Estimates, from a fitted model

# ML-estimated hardness [GPa]; ML-estimated melting point [K]; ML-estimated enthalpy of formation from the elements [eV per atom]
W₂O, 12.8 2300 -0.60
Tb₂P, 3.75 2100 -1.22
Co₀.₉Fe₀.₁TiO₃, 7.0 1700 -2.52
CuHf₂S, 4.99 1900 -0.89
Hf0.23V0.77C, 29.2 3100 -0.64
Hf₀.₆₅Si₀.₃₅O₂, 13.5 2500 -3.64
K6O(SO4)2, 1.48 1000 -2.05
Ti₀.₆Nb₀.₄C, 31.6 3200 -0.91
scandium hexaboride (Pm-3m), 25.6 2400 -0.40
O7Ge3, 13.2 1300 -1.85
Ga4GeSe7, 3.33 1100 -0.69
Al₂YC₂, 10.5 2300 -0.56
Hf2Ir4Pd2Si, 9.5 2200 -0.93
Zn₂Si, 6.0 990 -0.06
MgLi₂Ge, 3.20 1200 -0.42
Al₀.₀₈Pd₀.₉₂, 1.52 1600 -0.19
AgTi₃S₂, 3.61 1700 -1.05
CsMoS₂, 2.15 1400 -1.04
Zr2Y2O7, 12.5 2500 -3.84
Zr₂CoNi₀.₉₂Ir₀.₀₈, 6.8 1400 -0.44
PrSbO₄, 6.9 2000 -2.65
CuIn₀.₃₄Ga₀.₆₆Se₂, 2.81 1200 -0.55
ZnKP₃O₉, 4.77 1100 -2.42
Ti₅GeGa₂, 8.7 1800 -0.54
Ta₀.₃₄W₀.₆₆C, 21.1 3100 -0.35
C₀.₃Si₀.₇O₂, 6.9 1000 -2.62
HScS₂, 2.72 1100 -1.43
Tl₂SrC₂, 2.57 1100 0.33
Zn3Ti12B3O8, 8.9 2000 -1.99
Co₅NbHf₄, 7.7 1800 -0.43
SrAs₂, 2.99 1300 -0.82
InCo₂Y₂, 4.60 1300 -0.36